Machine-learning estimates, not calculations

According to ML-predicted HSE06, a Sc atom occupying a Ga site beside an Ag_Ga substitution in wurtzite GaN (remark: shallow levels aren't counted) has a 0/-1 thermodynamic level (from VBM) of 0.91 eV.

According to estimated HSE06, the Li_i defect immediately neighbouring substitutional Fe on the Si site in α-quartz SiO2 (remark: shallow levels aren't counted) has a 0/-2 ionization level above the VBM of 7.36 eV.

According to ML-estimated HSE06, the S_Te-H_i complex in zinc-blende ZnTe (remark: shallow levels aren't counted) has a (+1/-1) level measured from the valence band maximum of 1.23 eV.

According to ML-estimated HSE06, a Pd_Si substitution beside La substituting for C in 4H-SiC [P63mc] (remark: shallow levels aren't counted) has a location of ε(+3/+2) above the valence band edge of 0.15 eV.

According to ML-HSE06, substitutional Ga on the Hf site and Ge occupying one Hf site side by side in zircon-type HfSiO4 (remark: shallow levels aren't counted) has a thermodynamic charge transition level (-3/-5) from the valence band of 7.11 eV.

According to ML-HSE06, Mg on Sr's site next to interstitial vanadium (V, which isn't a vacancy) in tetragonal SrTiO3 [I4/mcm] (remark: shallow levels aren't counted) has a (3+/2+) level relative to the valence band maximum of 2.01 eV.

At the ML-HSE06 level, Hf on the Zr sublattice adjacent to an extra Be atom between lattice sites in monoclinic ZrO2 (remark: shallow levels aren't counted) shows a ε(+2/0) referenced to the valence band edge of 4.27 eV.

At the estimated HSE06 level, substitutional Zr on the Hf site as a nearest neighbour of substitutional As on the O site in monoclinic HfO2 (remark: shallow levels aren't counted) shows a +2/+1 charge-state transition energy above the VBM of 2.18 eV.

According to estimated HSE06, a complex of a Zn vacancy and a Co atom at an interstitial site in wurtzite ZnO (remark: shallow levels aren't counted) has a +2/+1 thermodynamic level (from VBM) of 0.08 eV.

At the surrogate HSE06 level, an interstitial N atom as a nearest neighbour of H at an interstitial site in rutile GeO2 [P42/mnm] (remark: shallow levels aren't counted) shows a transition level above valence band (+3/+2) of 0.41 eV.

According to ML-predicted HSE06, the nearest-neighbour configuration of the Cu-on-Ga substitution and substitutional W on the Ga site in beta-Ga2O3 [C2/m] (remark: shallow levels aren't counted) has a +1/0 thermodynamic level (from VBM) of 2.66 eV.

At the ML-HSE06 level, a Cu_i interstitial beside a Ga_Al substitution in theta-Al2O3 [C2/m] (remark: shallow levels aren't counted) shows a transition level above valence band (+1/-1) of 5.72 eV.

At the ML-estimated HSE06 level, a complex of a phosphorus atom occupying a scandium site and interstitial hydrogen in bixbyite Sc2O3 (remark: shallow levels aren't counted) shows a thermodynamic -1/-3 level above the valence band of 5.02 eV.

At the ML-estimated HSE06 level, a complex of a Te_S substitution and a Ni atom at an interstitial site in tungstenite (WS2) [P63/mmc] (remark: shallow levels aren't counted) shows a location of ε(+1/0) above the valence band edge of 0.63 eV.

According to surrogate HSE06, a single Sc atom replacing Si with a single Lu atom replacing Si as its nearest neighbour in β-Si3N4 (remark: shallow levels aren't counted) has a +1/0 level, VBM-referenced of 0.23 eV.

According to estimated HSE06, one W atom in place of a host Hf atom directly beside Al occupying one Zr site in Hf0.5Zr0.5O2 in hafnia's polar orthorhombic form, with Hf and Zr in alternate (001) planes (remark: shallow levels aren't counted) has a ε(+2/+1) above the valence band maximum of 0.68 eV.